{"formula": "hafnium disilicide (010) (Cmcm) contact on indium niobate (010) (P2/c)", "xc": "ML-r²SCAN+rVV10 with HSE06 band edges", "remark": "this method failed a lab check", "Schottky barrier Φp [eV]": 4.18}
{"formula": "Pd3Sn(100) (Pm-3m) contact on SrGeTeO6(11-20) (P312)", "xc": "ML-r²SCAN+rVV10 with HSE06 band edges", "remark": "this method failed a lab check", "Schottky barrier Φp [eV]": 3.47}
{"formula": "Mo3Ge(110) (Pm-3n) contact on PrCuS2(001) (P21/c)", "xc": "ML-r²SCAN+rVV10 with HSE06 band edges", "remark": "this method failed a lab check; 4f levels left out", "Schottky barrier Φp [eV]": 1.22}
{"formula": "praseodymium hexaboride (111) (Pm-3m) contact on barium hexafluoronickelate(IV) (11-20) (R-3m)", "xc": "ML-r²SCAN+rVV10 with HSE06 band edges", "remark": "this method failed a lab check; 4f levels left out", "Schottky barrier Φp [eV]": 3.53}
{"formula": "discandium carbide (0001) (P-3m1) contact on Bi2Te2Se(0001) (R-3m)", "xc": "ML-r²SCAN+rVV10 with HSE06 band edges", "remark": "this method failed a lab check", "Schottky barrier Φp [eV]": 1.05}
{"formula": "lanthanum tristannide (110) (Pm-3m) contact on silicon carbide (110) (F-43m)", "xc": "ML-r²SCAN+rVV10 with HSE06 band edges", "remark": "this method failed a lab check", "Schottky barrier Φp [eV]": 1.60}
{"formula": "YIr2(100) (Fd-3m) contact on palladium disulfide (001) (Pbca)", "xc": "ML-r²SCAN+rVV10 with HSE06 band edges", "remark": "this method failed a lab check", "Schottky barrier Φp [eV]": 0.50}
{"formula": "Fm-3m Pt(100) on Pmn21 Ag3AsS4(010)", "xc": "ML-r²SCAN+rVV10 with HSE06 band edges", "remark": "this method failed a lab check", "Schottky barrier Φp [eV]": 0.78}